Estimated by a model fitted to DFT

| crystal | method | remark | result |
|---|---|---|---|
| ReB2(10−10)–Mo(110) interface | ML-estimated r2SCAN+rVV10 | this method has passed no lab check, and failed one on pairs that react | work of separation (WoS) 5.6 J/m² |
| P-6m2 MoP(10-11) on Pm-3m TaIr3(100) | ML-estimated r2SCAN+rVV10 | - | work of interfacial separation 4.8 J/m² |
| LaZn(100)/PtCoO2(01-12) interface | ML-estimated r2SCAN+rVV10 | - | work of interfacial separation 3.2 J/m² |
| MgTe2O5(010)/BiPO4(0001) interface | ML-estimated r2SCAN+rVV10 | - | work of interfacial separation 1 J/m² |
| ZrB2(0001)/FeB(110) interface | ML-estimated r2SCAN+rVV10 | - | work of interfacial separation 4.1 J/m² |
| monoclinic MoO2(10-1)/NiMnSb(111) interface | ML-estimated r2SCAN+rVV10 | - | work of interfacial separation 2.2 J/m² |
| Pb-terminated PbTiO3(100)–CoAl(110) interface | ML-estimated r2SCAN+rVV10 | this method failed a lab check: a work of adhesion's change between two substrates | work of separation (WoS) 1.3 J/m² |
| SnO2(100)/RuSi(100) interface | ML-estimated r2SCAN+rVV10 | - | work of interfacial separation 1.9 J/m² |
| TaO2(100)/La4Ti3O12(0001) interface | ML-estimated r2SCAN+rVV10 | this method failed a lab check: work of separation | work of interfacial separation 0.9 J/m² |
| Cu(111)/Mg2Si(110) interface | ML-estimated r2SCAN+rVV10 | this method failed a lab check: work of separation | work of interfacial separation 2.3 J/m² |
| Zr3Te(110)/HoRh(110) interface | ML-estimated r2SCAN+rVV10 | - | work of interfacial separation 3.1 J/m² |
| Ba3SnO(110)/SrRuO3(010) interface | ML-estimated r2SCAN+rVV10 | - | work of interfacial separation 1.8 J/m² |
| Pd(111)/Nb2Se9(010) interface | ML-estimated r2SCAN+rVV10 | this method failed a lab check: work of separation | work of interfacial separation 1.8 J/m² |
| SiTe2(0001)/DyH2(111) interface | ML-estimated r2SCAN+rVV10 | - | work of interfacial separation 1.6 J/m² |
| Ni(111)/Gd2BiO2(001) interface | ML-estimated r2SCAN+rVV10 | - | work of interfacial separation 3 J/m² |
| NdGa2(10-12)/Ta2Ni(110) interface | ML-estimated r2SCAN+rVV10 | - | work of interfacial separation 3.6 J/m² |
| Ag2ZnSnS4(110)/AgCu2PS4(010) interface | ML-estimated r2SCAN+rVV10 | - | work of interfacial separation 0.5 J/m² |
| WSi2(110)–Ba(110) interface | ML-estimated r2SCAN+rVV10 | this method has passed no lab check, and failed one on pairs that react | work of separation (WoS) 2 J/m² |
| Pb(110)/CuGaO2(01-12) interface | ML-estimated r2SCAN+rVV10 | this method failed a lab check: work of separation | work of interfacial separation 0.6 J/m² |
| WC(10-11)/HfTe5(010) interface | ML-estimated r2SCAN+rVV10 | - | work of interfacial separation 1.5 J/m² |
| Pm-3m Fe4N(110) on Cmcm TiSi2(021) | ML-estimated r2SCAN+rVV10 | - | work of interfacial separation 3.9 J/m² |
| Hf3Ge2(111)/TaSi2(10-10) interface | ML-estimated r2SCAN+rVV10 | - | work of interfacial separation 3.7 J/m² |
| YSi(010)/BaZnF4(010) interface | ML-estimated r2SCAN+rVV10 | this method failed a lab check: work of separation | work of interfacial separation 1 J/m² |
| Ta2C(01-11)/cubic NbN(100) interface | ML-estimated r2SCAN+rVV10 | - | work of interfacial separation 2.9 J/m² |